Machine-learning estimates

[ML-r²SCAN with HSE06 band edges] Ba5Pt2O9 (P321), N on O's site (remark: further charges may be stable): (1+/0) thermodynamic transition level below the conduction band edge = 3.2 eV
[ML-HSE06] Al₁₁O₁₅N (No. 1), Al antisite on the N site (Al_N) (remark: further charges may be stable): (1+/0) thermodynamic transition level below the conduction band edge = 0.9 eV
[ML-HSE06] AcScO3 (Pnma), Ac on Sc's site (remark: further charges may be stable): (1+/0) thermodynamic transition level below the conduction band edge = 5.2 eV
[ML-HSE06] MgSO4 (Pnma), interstitial O (remark: further charges may be stable): (1+/0) thermodynamic transition level below the conduction band edge = 6.5 eV